orthorhombic CaIn4Pt2 (Cmmm, #65)
functional: ML-r²SCAN
root mean square (RMS) electron velocity on the Fermi surface: 8.3 ×10⁵ m/s

hexagonal Ba2ZnGe3 (P6_3/mmc, #194)
functional: ML-r²SCAN
root mean square (RMS) electron velocity on the Fermi surface: 3.42 ×10⁵ m/s

monoclinic Ba5Hf4NbRh3 (P2, #3)
functional: ML-r²SCAN
root mean square (RMS) electron velocity on the Fermi surface: 2.10 ×10⁵ m/s

orthorhombic ZrTi2Sn2 (Pmmn, #59)
functional: ML-r²SCAN
root mean square (RMS) electron velocity on the Fermi surface: 2.66 ×10⁵ m/s

CoTe3 (Im-3)
functional: ML-r²SCAN
root mean square (RMS) electron velocity on the Fermi surface: 3.77 ×10⁵ m/s

rhombohedral MnRu4Li3 (R-3m, #166)
functional: ML-r²SCAN
root mean square (RMS) electron velocity on the Fermi surface: 3.68 ×10⁵ m/s

tetragonal Ni5AuGa4 (P4/mmm, #123)
functional: ML-r²SCAN
root mean square (RMS) electron velocity on the Fermi surface: 6.32 ×10⁵ m/s

monoclinic YScSr2B8 (P2/m, #10)
functional: ML-r²SCAN
root mean square (RMS) electron velocity on the Fermi surface: 4.13 ×10⁵ m/s

cubic LaCaGaIn (F-43m, #216)
functional: ML-r²SCAN
root mean square (RMS) electron velocity on the Fermi surface: 6.35 ×10⁵ m/s

Nb2CrAgPN2 (R3)
functional: ML-r²SCAN
root mean square (RMS) electron velocity on the Fermi surface: 2.64 ×10⁵ m/s

orthorhombic La9Zn10Cu3Ir2Au2 (Pnma, #62)
functional: ML-r²SCAN
root mean square (RMS) electron velocity on the Fermi surface: 2.66 ×10⁵ m/s

tetragonal Mg4PdAl3 (P4/mmm, #123)
functional: ML-r²SCAN
root mean square (RMS) electron velocity on the Fermi surface: 10.2 ×10⁵ m/s